According to ML-DFT-HSE06, amorphous Ti61Si39 oxide (remark: a learned potential made the glass) has a predicted band gap E$_{g}$ including band-tail states of 4.2 eV. At the ML-r²SCAN+rVV10 level, Mo(110) on YTaO4(010) (M′-fergusonite structure) (remark: this method failed a lab check) shows a separation work of 1.4 J/m². According to ML-r²SCAN+U, monoclinic BaRa$_{2}$Se$_{9}$O$_{18}$(100) (P2, #3) (from the bulk band edges) has an E$_{vac}$ − E$_{VBM}$ of 6.2 eV. According to an ML model of a learned potential, glassy As$_{16}$Sb$_{33}$Ga$_{7}$Se$_{29}$Te$_{15}$ has a volumetric mass density of 5.4 g/cm3. At the ML-DFT-r2SCAN level, tetragonal MnGa$_{2}$Ge(110) (P4$_{2}$/mnm, #136) shows a vacuum work function of 4.2 eV. At the ML-DFT-r2SCAN level, monoclinic Ba$_{3}$YLu$_{2}$B$_{3}$O$_{12}$ (C2/m, #12) (remark: without LO-TO splitting) shows a maximum zone-center phonon frequency (no LO-TO splitting) of 1241 cm^-1. According to an ML model of a dielectric-dependent hybrid + SOC, the interface of β-Al$_{1.25}$In$_{0.25}$Ga$_{0.5}$O$_{3}$ with β-AlIn$_{0.25}$Ga$_{0.75}$O$_{3}$, strained to β-AlGaO$_{3}$ ($\bar{2}$01) (remark: this method failed a lab check) has a valence band offset E$_{v}$(β-Al$_{1.25}$In$_{0.25}$Ga$_{0.5}$O$_{3}$) − E$_{v}$(β-AlIn$_{0.25}$Ga$_{0.75}$O$_{3}$) of -0.1 eV. At the ML-r²SCAN+U level, orthorhombic CrBiO$_{3}$ (Pnma, #62) shows a shear modulus of 92 GPa. At the ML-r²SCAN, quasi-harmonic to first order level, orthorhombic perovskite PrRuO$_{3}$ shows a mean linear thermal expansion coefficient at 300 K from r2SCAN of 7 ×10⁻⁶ K⁻¹. According to ML-DFT-r2SCAN, VRh3 on ZnO(10-10) has an interface energy per unit area of 1.6 J/m². According to ML-DFT-r2SCAN, amorphous Al41Hf27La22Si10 oxide (remark: a learned potential made the glass) has a zero-frequency dielectric constant of 14. According to ML-r²SCAN+rVV10, triclinic HgZnAs$_{4}$ (P1, #1) has a CBM effective mass of 0.15 mₑ. At the ML-DFT-r2SCAN level, amorphous SiO2/HfO2 with an oxide layer of Mn (remark: a learned potential made the glass; this method failed a lab check; the HfO2 is largely crystalline) shows a threshold-voltage change (ΔV$_{TH}$) of -0.41 V. At the ML-DFT-r2SCAN level, glassy 36.1Nb$_{2}$O$_{5}$–63.9SnO$_{2}$ (mol%) (remark: a learned potential made the glass) shows a zero-frequency dielectric constant of 18. At the ML-r²SCAN+rVV10 level, orthorhombic Cs$_{2}$PbCl$_{3}$F (Immm, #71) shows a predicted VBM–CBM gap of 3.1 eV. At the ML-DFT-r2SCAN level, triclinic Ga$_{24}$FeB$_{7}$O$_{32}$ (P1, #1) shows a predicted VBM–CBM gap of 0.7 eV.